{"formula": "hexagonal YAg2Al3(30-31) slab", "sg": "P6/mmm, hexagonal", "xc": "ML-DFT-r2SCAN", "surface energy σ [J/m²]": 1.23}
{"formula": "orthorhombic AgBiTi2O6(010) slab", "sg": "Pmc21, orthorhombic", "xc": "ML-r2SCAN+rVV10", "surface energy σ [J/m²]": 1.13}